Surrogate-model predictions

{"compound": "LuIr2(110) [Fd-3m]/Mg3Nb6O11(11-20) [P-3m1] junction", "method": "ML-r2SCAN+rVV10", "remark": "this method failed a lab check: work of separation", "ideal work of separation (W_sep) [J/m2]": 2.6}
{"compound": "CoSn2(100) [I4/mcm]/CoSi2(110) [Fm-3m] junction", "method": "ML-r2SCAN+rVV10", "ideal work of separation (W_sep) [J/m2]": 1.8}
{"compound": "HoS(100) [Fm-3m]/Ag2ZnSnS4(001) [I-42m] junction", "method": "ML-r2SCAN+rVV10", "remark": "this method failed a lab check: work of separation", "ideal work of separation (W_sep) [J/m2]": 1.3}
{"compound": "Mg(0001) on top of TiO2(110) (rutile structure)", "method": "ML-r2SCAN+rVV10", "remark": "this method failed a lab check: a work of adhesion's change between two substrates", "separation work [J/m2]": 1.8}
{"compound": "NiAs(10-11) [P63/mmc]/Rh2P(111) [Fm-3m] junction", "method": "ML-r2SCAN+rVV10", "ideal work of separation (W_sep) [J/m2]": 2.6}
{"compound": "R-3m SrUO4(01-12) on Fm-3m BaF2(111)", "method": "ML-r2SCAN+rVV10", "ideal work of separation (W_sep) [J/m2]": 0.5}
{"compound": "Al(111) on NiSi(011) (MnP structure)", "method": "ML-r2SCAN+rVV10", "remark": "this method has passed no lab check, and failed one on pairs that react", "separation work [J/m2]": 2.3}
{"compound": "C2/m BiS2(110) on F-43m CdTe(110)", "method": "ML-r2SCAN+rVV10", "ideal work of separation (W_sep) [J/m2]": 0.5}
{"compound": "SrHg(100) [Pm-3m]/ZrO2(110) [Fm-3m] junction", "method": "ML-r2SCAN+rVV10", "remark": "this method failed a lab check: work of separation", "ideal work of separation (W_sep) [J/m2]": 1.2}
{"compound": "In(101) on top of Si-terminated La2SiO5(010) (X1 oxyorthosilicate type)", "method": "ML-r2SCAN+rVV10", "remark": "this method failed a lab check: a work of adhesion's change between two substrates", "separation work [J/m2]": 0.5}
{"compound": "K(110) on top of Ti2N(110) (anti-rutile type)", "method": "ML-r2SCAN+rVV10", "remark": "this method has passed no lab check, and failed one on pairs that react", "separation work [J/m2]": 1}
{"compound": "BaHfN2(001) [P4/nmm]/CaNb2O4(100) [Pbcm] junction", "method": "ML-r2SCAN+rVV10", "ideal work of separation (W_sep) [J/m2]": 1.1}
{"compound": "LaPb3(100) [Pm-3m]/Ca3PN(100) [Pm-3m] junction", "method": "ML-r2SCAN+rVV10", "remark": "this method failed a lab check: work of separation", "ideal work of separation (W_sep) [J/m2]": 1.2}
{"compound": "Pm-3m RuAl(100) on R-3c AlF3(01-12)", "method": "ML-r2SCAN+rVV10", "remark": "this method failed a lab check: work of separation", "ideal work of separation (W_sep) [J/m2]": 0.6}
{"compound": "I4/m Ti5Te4(100) on Pm-3m ScAl3(111)", "method": "ML-r2SCAN+rVV10", "ideal work of separation (W_sep) [J/m2]": 0.8}
{"compound": "SrCaSi(100) [Pnma]/MgTe(10-10) [P63mc] junction", "method": "ML-r2SCAN+rVV10", "ideal work of separation (W_sep) [J/m2]": 0.9}
{"compound": "F-43m LiZnP(110) on P21/c LaVO4(010)", "method": "ML-r2SCAN+rVV10", "ideal work of separation (W_sep) [J/m2]": 1}
{"compound": "ZnGeP2(101) [I-42d]/AlP(110) [F-43m] junction", "method": "ML-r2SCAN+rVV10", "ideal work of separation (W_sep) [J/m2]": 1.1}
{"compound": "PtAs2(110) [Pa-3]/BaBiO3(10-1) [C2/m] junction", "method": "ML-r2SCAN+rVV10", "ideal work of separation (W_sep) [J/m2]": 1.6}
{"compound": "P63/mmc InSe(0001) on Pnma Ca2GeO4(100)", "method": "ML-r2SCAN+rVV10", "ideal work of separation (W_sep) [J/m2]": 0.4}
{"compound": "BaMoO3(110) [Pm-3m]/Pd(111) [Fm-3m] junction", "method": "ML-r2SCAN+rVV10", "ideal work of separation (W_sep) [J/m2]": 1.7}
{"compound": "V8N(100) [P42/mnm]/CoSi(100) [P213] junction", "method": "ML-r2SCAN+rVV10", "ideal work of separation (W_sep) [J/m2]": 4.9}
{"compound": "Fm-3m Ir(110) on Pmmn RuB2(100)", "method": "ML-r2SCAN+rVV10", "ideal work of separation (W_sep) [J/m2]": 4.6}
{"compound": "ScSb(100) [Fm-3m]/Li(110) [Im-3m] junction", "method": "ML-r2SCAN+rVV10", "ideal work of separation (W_sep) [J/m2]": 1.5}
{"compound": "Sc2C(01-11) [P-3m1]/FeAl6(001) [Cmcm] junction", "method": "ML-r2SCAN+rVV10", "ideal work of separation (W_sep) [J/m2]": 2.5}
{"compound": "Y(0001) on Ta-ended TaB2(0001) (aluminium diboride structure)", "method": "ML-r2SCAN+rVV10", "remark": "this method has passed no lab check, and failed one on pairs that react", "separation work [J/m2]": 3.3}
{"compound": "Zr3AlN(001) [Cmcm]/Ir(110) [Fm-3m] junction", "method": "ML-r2SCAN+rVV10", "ideal work of separation (W_sep) [J/m2]": 5.5}
{"compound": "NbGe2(0001) [P6222]/V2B3(010) [Cmcm] junction", "method": "ML-r2SCAN+rVV10", "ideal work of separation (W_sep) [J/m2]": 4.3}
{"compound": "W5Si3(100) [I4/mcm]/Hf(10-10) [P63/mmc] junction", "method": "ML-r2SCAN+rVV10", "ideal work of separation (W_sep) [J/m2]": 4.1}
{"compound": "Zr(0001) [P63/mmc]/Si(110) [Fd-3m] junction", "method": "ML-r2SCAN+rVV10", "remark": "this method failed a lab check: work of separation", "ideal work of separation (W_sep) [J/m2]": 3.6}
{"compound": "HoS(100) [Fm-3m]/ZrSiS(001) [P4/nmm] junction", "method": "ML-r2SCAN+rVV10", "ideal work of separation (W_sep) [J/m2]": 1}
{"compound": "Pm-3m SrTl(110) on Pm-3m SrTiO3(110)", "method": "ML-r2SCAN+rVV10", "remark": "this method failed a lab check: work of separation", "ideal work of separation (W_sep) [J/m2]": 1.6}